Estimated by a model fitted to DFT

ML-estimated HSE06 hybrid DFT run on o-HfO2 in Pca2_1, complex of a magnesium-for-hafnium substitution and a tungsten-for-hafnium substitution (remark: shallow levels aren't counted) finished: transition level above valence band (-1/-2) = 3.9 eV
ML-estimated r2SCAN meta-GGA run on HfSiO4 in I41/amd, Fe migration by the interstitial mechanism, zircon-type, charge +2 finished: migration barrier = 0.59 eV
ML-HSE06 hybrid DFT run on diamond (C), complex of a substitutional magnesium atom and a substitutional antimony atom (remark: shallow levels aren't counted) finished: transition level above valence band (0/-1) = 3.69 eV
estimated HSE06 hybrid DFT run on sinoite (N2OSi2), complex of a rhenium-for-silicon substitution and a zirconium-for-silicon substitution (remark: shallow levels aren't counted) finished: transition level above valence band (+2/+1) = 0.98 eV
surrogate HSE06 hybrid DFT run on alpha-quartz SiO2 in P3221, P on Si's site next to interstitial Be finished: binding energy (positive if they attract) (between neutral defects) = 1.47 eV
ML-HSE06 hybrid DFT run on baddeleyite (O2Zr), complex of a calcium-for-zirconium substitution and a manganese interstitial defect (remark: shallow levels aren't counted) finished: transition level above valence band (+3/+2) = 0.2 eV
ML-HSE06 hybrid DFT run on zinc-blende BN, complex of a silver-for-boron substitution and a carbon-for-nitrogen substitution (remark: shallow levels aren't counted) finished: transition level below conduction band (+1/0) = 4.91 eV
ML-predicted HSE06 hybrid DFT run on 2H-MoS2, complex of a copper-for-molybdenum substitution and a fluorine-for-sulfur substitution (remark: shallow levels aren't counted) finished: transition level above valence band (-1/-2) = 0.83 eV
ML-predicted r2SCAN meta-GGA run on NTa in P-6m2, V_{N}-mediated Zn_{N} diffusion, WC-type finished: migration barrier = 4.69 eV
ML-estimated HSE06 hybrid DFT run on GaInO4Zn in P2/m, complex of an arsenic-for-oxygen substitution and a cadmium-for-zinc substitution, an ordered alloy finished: binding energy (positive if they attract) (Fermi level at mid-gap) = 0.15 eV
surrogate HSE06 hybrid DFT run on c-Si, complex of a substitutional strontium atom and a substitutional zinc atom finished: binding energy (positive if they attract) (between neutral defects) = 2.49 eV
surrogate HSE06 hybrid DFT run on rhombohedral AlLaO3, complex of a copper-for-aluminum substitution and a strontium-for-aluminum substitution finished: binding energy (positive if they attract) (between neutral defects) = 0.62 eV
ML-estimated HSE06 hybrid DFT run on CuAu-type As2GaIn, complex of a niobium-for-gallium substitution and a hydrogen interstitial defect, an ordered alloy finished: binding energy (positive if they attract) (between neutral defects) = 0.35 eV
ML-estimated HSE06 hybrid DFT run on 4H-SiC in P63mc, S on C's site next to S on C's site finished: binding energy (positive if they attract) (between neutral defects) = 0.27 eV
surrogate r2SCAN meta-GGA run on Al2O3 in C2/m, diffusion of interstitial zirconium, θ-phase, q=0 finished: migration barrier = 0.82 eV
ML-HSE06 hybrid DFT run on wurtzite AlN in P6_3mc, complex of a cadmium-for-aluminum substitution and a nitrogen interstitial (remark: shallow levels aren't counted) finished: transition level above valence band (+1/0) = 1.2 eV
surrogate HSE06 hybrid DFT run on bixbyite O3Y2, complex of an aluminum-for-yttrium substitution and an iron interstitial defect finished: binding energy (positive if they attract) (Al_Y(0) + Fe_i(+1) → Al_Y–Fe_i(+1)) = 0.66 eV
estimated HSE06 hybrid DFT run on zinc-blende AsGa, complex of a potassium-for-gallium substitution and a silicon-for-arsenic substitution finished: binding energy (positive if they attract) (K_Ga(-1) + Si_As(-1) → K_Ga–Si_As(-2)) = -0.13 eV
estimated HSE06 hybrid DFT run on rutile O2Sn, complex of a molybdenum-for-tin substitution and a titanium-for-tin substitution (remark: shallow levels aren't counted) finished: transition level above valence band (+2/+1) = 2.08 eV
ML-estimated HSE06 hybrid DFT run on HfO4Zr in Pc, complex of a lanthanum-for-hafnium substitution and a scandium-for-hafnium substitution, an ordered alloy (remark: shallow levels aren't counted) finished: transition level above valence band (0/-2) = 1.28 eV
ML-predicted HSE06 hybrid DFT run on hexagonal GaN, complex of an aluminum-for-gallium substitution and a copper interstitial defect finished: binding energy (positive if they attract) (Al_Ga(0) + Cu_i(+2) → Al_Ga–Cu_i(+2)) = 0.02 eV
estimated HSE06 hybrid DFT run on Y3Al5O12 in Ia-3d, Cr migration by the interstitial mechanism, garnet, charge 0 finished: migration barrier = 0.75 eV
ML-predicted HSE06 hybrid DFT run on cubic SZn, complex of a gallium-for-zinc substitution and a missing zinc atom finished: binding energy (positive if they attract) (Fermi level at mid-gap) = 1.01 eV
estimated HSE06 hybrid DFT run on 2H-WSe2 in P63/mmc, vacancy of W next to interstitial Cu finished: binding energy (positive if they attract) (between neutral defects) = 1.81 eV
ML-r2SCAN meta-GGA run on ZnO in P63mc, Ti migration by the vacancy mechanism, wurtzite, on Zn's site, paired with a vacancy of Zn, charge 0 finished: migration barrier = 1.56 eV
ML-predicted HSE06 hybrid DFT run on GaSb in F-43m, V_{Ga}-mediated Sn_{Ga} diffusion, zinc-blende, q=-1 finished: migration barrier = 1.77 eV
ML-predicted HSE06 hybrid DFT run on beta-N4Si3 in P6_3/m, complex of a potassium-for-silicon substitution and an iron interstitial defect finished: binding energy (positive if they attract) (K_Si(-2) + Fe_i(+1) → K_Si–Fe_i(-1)) = 2.6 eV
ML-estimated HSE06 hybrid DFT run on rutile GeO2 in P4_2/mnm, complex of a boron-for-germanium substitution and an indium-for-germanium substitution finished: binding energy (positive if they attract) (B_Ge(0) + In_Ge(0) → B_Ge–In_Ge(0)) = 1.15 eV